Values estimated by a neural network for real and hypothetical materials (not calculations)

## melt-quenched amorphous Si0.63Al0.29Ti0.08O1.42N0.29
ML-r²SCAN results
remark: a learned potential made the glass
formation energy: -2.6 eV/atom

## melt-quenched amorphous CaO-SiO2-Y2O3 (molar ratio 51.3:46.2:2.6)
ML-r²SCAN results
remark: a learned potential made the glass
formation energy: -3.2 eV/atom